Machine-learning estimates for possibly hypothetical materials.

Calculations on Pt5PdMg2 in No. 55 with ML-r²SCAN yield a ratio of bulk to shear moduli (K/G) of 2.62.
With ML-r²SCAN, we obtain for La2NiCa8 in P4/mmm a K of 21 GPa.